Machine-learning estimates, not calculations

According to ML-estimated HSE06, a nearest-neighbor pair of a Zr_Al substitution and Ta substituting for Al in α-Al2O3 (remark: shallow levels aren't counted) has a (-1/-2) level measured from the valence band maximum of 7.32 eV.